Estimates from a network trained on simulations (not simulated directly).

Mo4CuAs4(110) surface [I4/m, tetragonal] by ML-r2SCAN meta-GGA → adsorption energy of H by r2SCAN -0.04 eV
Nb7B6C3 [Cmmm], (010) surface by ML-r2SCAN meta-GGA → adsorption energy of H by r2SCAN -0.13 eV